# Estimates from a network trained on simulations (not calculations)

[ML-r2SCAN+rVV10 with HSE06 band edges] bismuth (0001) on a calcium titanate (100) (orthorhombic perovskite structure) substrate: electron barrier = 0.49 eV
[ML-r2SCAN+rVV10 with HSE06 band edges] ruthenium aluminide (110) on a lithium phosphate (010) (lithiophosphate structure) substrate: electron barrier = 4.10 eV
[ML-r2SCAN+rVV10 with HSE06 band edges] CuPd (110) on a Hf-terminated strontium hafnate (101) (orthorhombic perovskite structure) substrate: electron barrier = 3.05 eV
[ML-r2SCAN+rVV10 with HSE06 band edges] titanium aluminide (101) on a magnesium gallate (001) (spinel structure) substrate: electron barrier = 0.79 eV
[ML-r2SCAN+rVV10 with HSE06 band edges] CuAu(101) on NaTaO3(010) (orthorhombic perovskite structure): electron barrier = 0.88 eV
[ML-r2SCAN+rVV10 with HSE06 band edges] copper (111) on a magnesium aluminate (001) (spinel structure) substrate: electron barrier = 3.35 eV
[ML-r2SCAN+rVV10 with HSE06 band edges] gallium (010) on a Ca-terminated calcium zirconate (010) (orthorhombic perovskite structure) substrate: electron barrier = 1.63 eV
[ML-r2SCAN+rVV10 with HSE06 band edges] scandium trialuminide (111) on a strontium oxide (001) (rock salt structure) substrate: electron barrier = 1.35 eV